Surrogate-model predictions

I4_1/amd YSi2(001)/Pm-3m NdHg(111) | estimated r2SCAN+rVV10 | work of separation W_sep 2.08 J m-2
F-43m VFeSb(100)/P2_1/c NdS2(100) | estimated r2SCAN+rVV10 | work of separation W_sep 2 J m-2